Predictions of a model fitted to DFT for real and hypothetical materials (not calculations):

Within an ML model of a calculation of effective masses (r2SCAN on HSE06's structure, without spin-orbit coupling), InAlSnO5 (Pnnm) is found to have an average hole effective mass of 3.3 m_e.

Within ML-DFT (r2SCAN), TlRh(SO4)2 (Pm) is found to have a hole effective mass mp* of 4.4 m_e.

Within ML-r2SCAN+U, BaF16Fe4Sr (C2) is found to have a hole effective mass mp* of 16.0 m_e.

Within ML-r2SCAN+rVV10, KLaS3Sn (P2/c) is found to have a hole effective mass mp* of 1.10 m_e.

Within ML-r2SCAN+U, MoO6RbV (Pmn21) is found to have a hole effective mass mp* of 4.8 m_e.

YGaO2Se (P3m1) was studied in ML-DFT (r2SCAN), where its hole effective mass mp* equals 0.97 m_e.

H8Li2NiSr (P-3m1) was studied in ML-DFT (r2SCAN), where its hole effective mass mp* equals 0.56 m_e.

CdCaSCl2 (Cmcm) was studied in ML-r2SCAN+rVV10, where its hole effective mass mp* equals 1.74 m_e.